Approximate values from a learned model for known or invented materials

ML-r2SCAN with HSE06 band edges run on ScCu₂Ga/AlN (101̄0) metal-semiconductor junction (remark: this method failed a lab check) finished: n-type Schottky barrier = 2.44 eV
ML-r2SCAN with HSE06 band edges run on VNi₂Ga/6H-SiC (0001) metal-semiconductor junction (remark: this method failed a lab check) finished: n-type Schottky barrier = 0.76 eV
ML-r2SCAN with HSE06 band edges run on Er₅Si₃/β-Ga₂O₃ (100) metal-semiconductor junction (remark: this method failed a lab check; 4f levels left out) finished: n-type Schottky barrier = 0.02 eV
ML-r2SCAN with HSE06 band edges run on ZrNi/SiGe (110) metal-semiconductor junction (remark: this method failed a lab check) finished: n-type Schottky barrier = 0.55 eV